# Approximate values from a learned model for possibly hypothetical materials (not calculations)

ML-r2SCAN predicts that triclinic Al2 Ca1 Hf1 O6(001) [P1, No. 1] (from the bulk band edges) has an ionization potential of 6.88 eV.